Neural-network predictions for real and hypothetical materials (not first-principles results).

| Crystal | Symmetry | Theory | Electron m* (∥ c) [m0] |
|---|---|---|---|
| Cl9 K1 Rb2 Tm2 | P321, no. 150 | ML-r²SCAN+rVV10 | 1.82 |